Formula & Space group & Functional & Adsorption energy of CO by RPBE [eV] \\
\hline
Li$_{3}$YSe$_{8}$Sn$_{4}$ (0 0 1) & C2 & ML-RPBE & -0.19 \\